amorphous (ZnO)0.758(Al2O3)0.193(In2O3)0.05 by ML-r2SCAN (remark: a learned potential made the glass) → static dielectric constant 11.2
amorphous (In2O3)0.458(Al2O3)0.208(SnO2)0.25(ZnO)0.083 by ML-r2SCAN (remark: a learned potential made the glass) → static dielectric constant 14.1
amorphous In41Lu37Si14Sn8 oxide by ML-r2SCAN (remark: a learned potential made the glass) → static dielectric constant 14.1
amorphous Ge49Na28Bi19Nb4 oxide by ML-r2SCAN (remark: a learned potential made the glass) → static dielectric constant 11.0
amorphous 82TiO₂-18MgO (mol%) by ML-r2SCAN (remark: a learned potential made the glass) → static dielectric constant 27.6
amorphous (Bi2O3)0.331(SiO2)0.561(B2O3)0.108 by ML-r2SCAN (remark: a learned potential made the glass) → static dielectric constant 13.1
amorphous Si12B28N28H32 (at.%, 2.492 g/cc) by ML-r2SCAN (remark: a learned potential made the glass) → static dielectric constant 8.4
amorphous (HfO2)0.58(ZrO2)0.39(GeO2)0.03 by ML-r2SCAN (remark: a learned potential made the glass) → static dielectric constant 20.7
amorphous (ZnO)0.463(SnO2)0.407(In2O3)0.13 by ML-r2SCAN (remark: a learned potential made the glass) → static dielectric constant 15.1
amorphous Si0.52Ca0.22La0.14B0.12O0.34N0.874 by ML-r2SCAN (remark: a learned potential made the glass) → static dielectric constant 12.5
amorphous (Y2O3)0.676(Ta2O5)0.126(HfO2)0.198 by ML-r2SCAN (remark: a learned potential made the glass) → static dielectric constant 19.5
amorphous (Ga2O3)0.481(ZnO)0.341(In2O3)0.07(SnO2)0.109 by ML-r2SCAN (remark: a learned potential made the glass) → static dielectric constant 12.4
amorphous Ca0.51Si0.49O0.976N0.343 by ML-r2SCAN (remark: a learned potential made the glass) → static dielectric constant 10.7
amorphous (SiO2)0.65(Ta2O5)0.274(HfO2)0.076 by ML-r2SCAN (remark: a learned potential made the glass) → static dielectric constant 8.7
amorphous (In2O3)0.653(ZnO)0.231(SiO2)0.116 by ML-r2SCAN (remark: a learned potential made the glass) → static dielectric constant 15.1
amorphous Ge12Sb5Te83 by ML-r2SCAN (remark: a learned potential made the glass) → static dielectric constant 34.8
amorphous (WO3)0.46(TiO2)0.36(GeO2)0.12(SiO2)0.06 by ML-r2SCAN (remark: a learned potential made the glass) → static dielectric constant 12.5
amorphous B53Si19H13C15 at 2.239 g/cm³ by ML-r2SCAN (remark: a learned potential made the glass) → static dielectric constant 15.4
amorphous (Y2O3)0.22(ZrO2)0.366(PbO)0.317(SiO2)0.098 by ML-r2SCAN (remark: a learned potential made the glass) → static dielectric constant 20.1
amorphous (HfO2)0.76(BaO)0.24 by ML-r2SCAN (remark: a learned potential made the glass) → static dielectric constant 16.8
amorphous SrO0.449N0.367 by ML-r2SCAN (remark: a learned potential made the glass) → static dielectric constant 15.9
amorphous (Ga2O3)0.379(ZrO2)0.621 by ML-r2SCAN (remark: a learned potential made the glass) → static dielectric constant 16.5
amorphous W13Sb16Te71 by ML-r2SCAN (remark: a learned potential made the glass) → static dielectric constant 31.9
amorphous Ti61Mo22La17 oxide by ML-r2SCAN (remark: a learned potential made the glass) → static dielectric constant 25.9